Rb2PaI4Cl2 (C2) / ML-r²SCAN+rVV10 / DOS effective mass m*_DOS (holes) 20 m₀
C4H16Cl3ZrO4 (P-1) / ML-r²SCAN+rVV10 / DOS effective mass m*_DOS (holes) 11 m₀
LaGdO2(O2) (Cm) / ML-r²SCAN / DOS effective mass m*_DOS (holes) 5 m₀
Ca4CeHf2PbO12 (P1) / ML-r²SCAN / DOS effective mass m*_DOS (holes) 5 m₀
bismuth manganese molybdenum oxide BiMnMoO5 (P21/c) / ML-r²SCAN+U / DOS effective mass m*_DOS (holes) 7 m₀
As5O6(BO3) (Cmc21) / ML-r²SCAN+U / DOS effective mass m*_DOS (holes) 6 m₀
erbium vanadium oxide ErVO4 (Cmm2) / ML-r²SCAN+rVV10 / DOS effective mass m*_DOS (holes) 6 m₀
Li11TiBi5 (Cm) / ML-r²SCAN+rVV10 / DOS effective mass m*_DOS (holes) 1.0 m₀